Machine-learning estimates, not calculations

With ML-HSE06, we obtain for the nearest-neighbour pair of Ni at an interstitial site and Lu on the Hf sublattice in monoclinic HfO2 (remark: shallow levels aren't counted) a transition level above valence band (+1/0) of 2.5 eV.